Machine-learning estimates, not calculations

We ran ML-r2SCAN+rVV10 on Fddd TiSi2(111) on Pnnm CuSe2(010) and found that its work of separation is 1.73 J/m².
We ran ML-r2SCAN+rVV10 on Nb3Pt(110) deposited on WC(10-10) and found that its work of separation is 5.53 J/m².
We ran ML-r2SCAN+rVV10 on Pd(111) bonded to rock salt-type TaC(110) (remark: this method has passed no lab check, and failed one on pairs that react) and found that its work of separation is 4.47 J/m².
When Pd(111) bonded to Ca-ended orthorhombic perovskite-type CaSnO3(010) is calculated with ML-r2SCAN+rVV10 (remark: this method failed a lab check: a work of adhesion's change between two substrates), the work of separation is 1.18 J/m².
When SiC2N4(100) deposited on CaS(100) is calculated with ML-r2SCAN+rVV10, the work of separation is 0.79 J/m².
When PtIn2(111) deposited on AlTi4N3(0001) is calculated with ML-r2SCAN+rVV10, the work of separation is 3.12 J/m².
We ran ML-r2SCAN+rVV10 on LaH2(111) deposited on Zr5Te6(11-20) and found that its work of separation is 1.45 J/m².
We ran ML-r2SCAN+rVV10 on Pmmn Cu3Al(001) on Pnma LaBO3(101) (remark: this method failed a lab check: work of separation) and found that its work of separation is 0.76 J/m².